Estimated by a model fitted to DFT

At the surrogate r2SCAN+rVV10 level, a film of VN(100) on Pt₃Ge(101) shows a work of separation W_sep of 1.93 J/m².

At the surrogate r2SCAN+rVV10 level, a film of Rh(100) on SnSe(100) (Pnma) (remark: this method failed a lab check: work of separation) shows a work of separation W_sep of 2.17 J/m².

According to surrogate r2SCAN+rVV10, a film of Cu₂S(100) on ZnGeAs₂(110) has a work of separation W_sep of 0.6 J/m².

At the surrogate r2SCAN+rVV10 level, a film of Hf₂Si(001) on Nb₂B₃(010) shows a work of separation W_sep of 4.7 J/m².

According to surrogate r2SCAN+rVV10, P21/c Ba2TiO4(001) on Pmn21 Cu3PSe4(010) has a work of separation W_sep of 0.69 J/m².

At the surrogate r2SCAN+rVV10 level, a film of SiC(100) (F-43m) on PbZrO₃(001) shows a work of separation W_sep of 3.38 J/m².

According to surrogate r2SCAN+rVV10, a film of Nb₃Au(111) on TaSi₂(0001) has a work of separation W_sep of 3.95 J/m².

According to surrogate r2SCAN+rVV10, a film of CaAg(010) on LaCuOS(101) (remark: this method failed a lab check: work of separation) has a work of separation W_sep of 1.17 J/m².

At the surrogate r2SCAN+rVV10 level, a film of CoSi₂(110) on HfRu(110) shows a work of separation W_sep of 4.12 J/m².

According to surrogate r2SCAN+rVV10, a film of AuSn₄(110) on Nb₃Se₄(10-10) has a work of separation W_sep of 1.16 J/m².

At the surrogate r2SCAN+rVV10 level, a film of bcc W(111) on AlB₂(10-11) shows a work of separation W_sep of 4.02 J/m².

According to surrogate r2SCAN+rVV10, a film of Fe₃Al₂Si₄(021) on Pd(111) has a work of separation W_sep of 4.51 J/m².